* interface of GaSb with In₀.₃₇₅Al₀.₆₂₅As₀.₃₇₅Sb₀.₆₂₅ (substrate: InP(001)): ML-HSE06 + spin-orbit coupling (remark: this method failed a lab check) valence band offset Ev(first layer) − Ev(second layer) 0.48 eV
* interface of GaAs with Si (substrate: GaAs(001)): ML-HSE06 + spin-orbit coupling (remark: this method failed a lab check) valence band offset Ev(first layer) − Ev(second layer) 0.10 eV
* interface of InP with MgS₀.₃₇₅Se₀.₆₂₅ (substrate: Zn₀.₆₂₅Cd₀.₃₇₅Se(001)): ML-HSE06 + spin-orbit coupling (remark: this method failed a lab check) valence band offset Ev(first layer) − Ev(second layer) 1.53 eV
* interface of Al₀.₇₅Ga₀.₂₅As with Al₀.₉₃₇₅Ga₀.₀₆₂₅As₀.₈₁₂₅P₀.₁₈₇₅ (substrate: GaAs₀.₈₇₅P₀.₁₂₅(001)): ML-HSE06 + spin-orbit coupling (remark: this method failed a lab check) valence band offset Ev(first layer) − Ev(second layer) 0.21 eV
* interface of In₀.₃₁₂₅Ga₀.₆₈₇₅As₀.₈₁₂₅P₀.₁₈₇₅ with InAs₀.₃₇₅P₀.₆₂₅ (substrate: GaSb(001)): ML-HSE06 + spin-orbit coupling (remark: this method failed a lab check) valence band offset Ev(first layer) − Ev(second layer) 0.35 eV
* interface of GaAs₀.₀₆₂₅Sb₀.₉₃₇₅ with AlSb (substrate: In₀.₅₅Ga₀.₄₅As(001)): ML-HSE06 + spin-orbit coupling (remark: this method failed a lab check) valence band offset Ev(first layer) − Ev(second layer) 0.41 eV
* interface of Zn₀.₅₆₂₅Cd₀.₄₃₇₅Se with InP (substrate: Zn₀.₆₂₅Cd₀.₃₇₅Se(001)): ML-HSE06 + spin-orbit coupling (remark: this method failed a lab check) valence band offset Ev(first layer) − Ev(second layer) -0.39 eV
* interface of Hg₀.₁₂₅Zn₀.₃₇₅Cd₀.₅S₀.₄₃₇₅Se₀.₅₆₂₅ with InAs₀.₉₃₇₅Sb₀.₀₆₂₅ (substrate: InAs(001)): ML-HSE06 + spin-orbit coupling (remark: this method failed a lab check) valence band offset Ev(first layer) − Ev(second layer) -0.77 eV